Rough figures, taken from calculations and perturbed at random.

In this work, the highest saddle-point energy for solute jumps for diffusion of O-site N via O vacancies in Y₂O₃ (Ia3̄, bixbyite, q=+1) at the approximate r²SCAN level is about 1.2 eV.
Approximate r²SCAN | diffusion of S-site Se via S vacancies in ZnS (F4̄3m, zinc-blende, q=+2) | highest saddle-point energy for solute jumps | 0.97 eV
In this work, the highest saddle-point energy for solute jumps for diffusion of O-site Cl via O vacancies in Al₂O₃ (C2/m, θ-phase, q=+1) (remark: At the highest saddle the closed shell isn't the lowest electronic state) at the approximate HSE level is 3.54 eV.
If you need the highest saddle-point energy for solute jumps for diffusion of S-site Cl via S vacancies in WS₂ (P6₃/mmc, bulk 2H, q=+1) (remark: At the highest saddle the closed shell isn't the lowest electronic state), approximate r²SCAN gives about 2.4 eV.
Question: For diffusion of Ta-site Ti via Ta vacancies in TaC (Fm3̄m, rock-salt) (remark: The lowest form has the vacancy as far from the guest as the definition allows, so they may repel, and be kept together only by the definition), what is the highest saddle-point energy for solute jumps in approximate r²SCAN? Answer: 4.5 eV.
In approximate r²SCAN, the highest saddle-point energy for solute jumps associated with diffusion of Al-site Hf via Al vacancies in Al₂O₃ (R3̄c, corundum, q=-2) is about 2.25 eV.
At the approximate r²SCAN level, the highest saddle-point energy for solute jumps for diffusion of Ir-site Al via Ir vacancies in Ir (Fm3̄m, fcc) is about 1.2 eV.
The approximate HSE highest saddle-point energy for solute jumps for Cl migration by the vacancy mechanism in GeO2 (P42/mnm, rutile, on O's site, paired with a vacancy of O, charge +3) (remark: The guest and the vacancy have formal charges of one sign, so they may repel, and be kept together only by the definition) is about 0.17 eV.
Next is diffusion of Y-site In via Y vacancies in Y₂O₃ (Ia3̄, bixbyite, q=-3), where approximate r²SCAN puts the highest saddle-point energy for solute jumps at 2.06 eV.
This section concerns diffusion of Cu-site Au via Cu vacancies in Cu (Fm3̄m, fcc), whose highest saddle-point energy for solute jumps in approximate r²SCAN is about 0.9 eV.
Our approximate r²SCAN estimate of the highest saddle-point energy for solute jumps for diffusion of Cu-site Ni via Cu vacancies in Cu (Fm3̄m, fcc) is about 0.74 eV.
Based on approximate r²SCAN, the highest saddle-point energy for solute jumps for diffusion of Ge-site B via Ge vacancies in Ge (Fd3̄m, diamond-cubic, q=-2, unpaired electrons: 1) (remark: The search reached its limit of time before it had tried every likely hop, so a lower path is likelier than usual; At the lowest form or the saddle a carrier is only weakly bound, and spreads over much of the supercell) is estimated at 1.93 eV.
If approximate HSE is used for Hf migration by the vacancy mechanism in Y2O3 (Ia-3, bixbyite, on Y's site, paired with a vacancy of Y, charge -2), the resulting highest saddle-point energy for solute jumps is 3.2 eV.
